Estimates, from a fitted model

Columns: ML-estimated phonon thermal conductivity [W/(m K)]; ML-estimated thermal conductivity κ [W/(m K)]
ScSnTe3: 1.37 1.10
RbTe13Zn6In5Se: 1.44 1.12
NbHfP (space group Pnma): 20.3 19.4
Pr3Ho2Sn3Pd4: 2.11 9.7
RbCuSiSe3: 0.93 0.70
YZn2Sb2: 2.95 7.6
ZnCuP: 2.14 2.90
W0.99Mo0.01Si2: 15.8 57
B0.8Zn0.2N: 46.3 24.9
Co0.86Ni0.14Sb3: 5.3 5.4
CdIn4As4Se (space group R3m): 6.5 4.74
Cu0.01Bi2Te2.8Se0.2: 0.77 1.03
GeP7Au3 (space group P21/m): 4.62 3.79
Rb5SnBi3: 0.384 0.59
Al3Os: 5.5 10.2
NbGeRu2: 6.8 7.4
PrAgS2: 1.11 1.02
SbIr0.05Os0.9Pd0.95 (space group F-43m): 2.36 5.9
Ba5Al2Sb6: 0.79 0.92
Ba0.92Fe3.2Cd0.8Sb12.04: 1.38 1.19
CaNiSi (space group P63/mmc): 5.1 19.8
NbAlIr2: 8.6 19.5
CdAsPd: 1.38 12.5
TeO: 3.94 4.32